Approximate values from a learned model for possibly hypothetical materials:

ML-HSE06+SOC gives the InAs/InAlAs (In fraction 0.625) heterojunction, strained to InP (110) (remark: this method failed a lab check) an electron barrier from the first layer into the second of 0.47 eV.
ML-r²SCAN+rVV10 with HSE06 band edges predicts that a bismuth vacancy in LaBi3Se6 in P21/m (Δμ at the growth limit of lowest defect ΔH_f) (remark: further charges may be stable) has a formation energy with Fermi level in mid gap of 1.08 eV.
ML-DFT-r2SCAN predicts that a CuAl contact on diamond(100) has an interface energy of 3.89 J/m².
ML-DFT-r2SCAN gives barium in rhodium at 400 K a free energy of segregation to grain boundaries of -2.18 eV.